According to ML-DFT (r2SCAN), BiP3O9 [Cc] has a largest shear component of the piezoelectric strain tensor of 11 pC/N. According to ML-DFT (r2SCAN), Ag2CdGeS4 [I-42m] has a largest shear component of the piezoelectric strain tensor of 16 pC/N. At the ML-DFT (r2SCAN) level, Be3WN4 [I-42m] shows a largest shear component of the piezoelectric strain tensor of 2.0 pC/N. At the ML-DFT (r2SCAN) level, SrSn2P2 [P1] shows a largest shear component of the piezoelectric strain tensor of 13 pC/N. According to ML-r2SCAN+rVV10 and r2SCAN, Ba2MgAs2 [Cmc21] has a largest shear component of the piezoelectric strain tensor of 21 pC/N. At the ML-r2SCAN and HSE06 level, Mg4EuO(BO3)3 [Cm] shows a largest shear component of the piezoelectric strain tensor of 16 pC/N. According to ML-DFT (r2SCAN), Fe2CuBiO4 [P1] has a largest shear component of the piezoelectric strain tensor of 54 pC/N. At the ML-DFT (r2SCAN) level, Ag2BeSiS4 [Pmn21] shows a largest shear component of the piezoelectric strain tensor of 10 pC/N. According to ML-r2SCAN+rVV10 and r2SCAN, CdIn2Se3S [P1] has a largest shear component of the piezoelectric strain tensor of 13 pC/N. According to ML-r2SCAN and HSE06, Sm3CoAlS7 [P63] has a largest shear component of the piezoelectric strain tensor of 19 pC/N. According to ML-r2SCAN+rVV10 and r2SCAN, Pb15PtO17 [Pmm2] has a largest shear component of the piezoelectric strain tensor of 9 pC/N. At the ML-DFT (r2SCAN) level, InMgO3 [R3] shows a largest shear component of the piezoelectric strain tensor of 8 pC/N.